the nickel tin antimonide Ni12Sn3Sb (P4/mmm) was studied in ML-DFT-r2SCAN, where its imaginary part of the dielectric constant due to interband transitions at 1.5 eV equals 45.6.